Predictions of a model fitted to DFT for possibly hypothetical materials:

[ML-r2SCAN+rVV10] Bi4MgS7 (space group P-3m1): bulk elastic modulus = 38 GPa
[ML-r²SCAN] tetragonal Tl₂WO₄ (space group I4/mmm): bulk elastic modulus = 53 GPa
[ML-r²SCAN] triclinic Ba₂TmNbO₆ (space group P1̄): bulk elastic modulus = 150 GPa
[ML-r²SCAN] monoclinic Pd₃Pt₂Sn₂ (space group C2/m): bulk elastic modulus = 165 GPa